Machine-learning estimates for known or invented materials (not calculations).

When TiSO3 (space group C2/m) is calculated with ML-r²SCAN+rVV10, the formation energy E_f calculated with spin–orbit coupling (SOC) is -2.26 eV/atom.